monoclinic Cs1 F18 Ge3 K3 Rb2 (space group No. 15) / ML-r2SCAN + SOC / r²SCAN bandgap including SOC 6.9 eV
rhombohedral Bi2 O12 S3 (space group No. 167) / ML-r2SCAN + SOC / r²SCAN bandgap including SOC 3.6 eV
WTeSe2Sb2 (space group P-3m1) / ML-r2SCAN + SOC / r²SCAN bandgap including SOC 0.2 eV
Li6TeO6 (space group R-3) / ML-r2SCAN + SOC / r²SCAN bandgap including SOC 4.0 eV
cubic F1 O4 Rb3 Se1 (space group No. 215) / ML-r2SCAN + SOC / r²SCAN bandgap including SOC 4.7 eV
tetragonal Ba2 O6 S1 Sr1 (space group No. 87) / ML-r2SCAN + SOC / r²SCAN bandgap including SOC 4.6 eV
monoclinic Cl1 H12 N1 O2 Sn6 (space group No. 4) / ML-r2SCAN + SOC / r²SCAN bandgap including SOC 2.4 eV
rhombohedral Ba1 F6 Si1 (space group No. 148) / ML-r2SCAN + SOC / r²SCAN bandgap including SOC 8.4 eV
tetragonal Bi1 K2 Mg2 Sb1 (space group No. 99) / ML-r2SCAN + SOC / r²SCAN bandgap including SOC 0.9 eV
tetragonal Cl2 In1 Re3 S4 (space group No. 111) / ML-r2SCAN + SOC / r²SCAN bandgap including SOC 1.6 eV
trigonal Ce1 F13 Mg1 Sn2 (space group No. 156) / ML-r2SCAN + SOC / r²SCAN bandgap including SOC 1.1 eV
C12H10N2O7Se2Zn2 (space group P-1) / ML-r2SCAN + SOC / r²SCAN bandgap including SOC 3.0 eV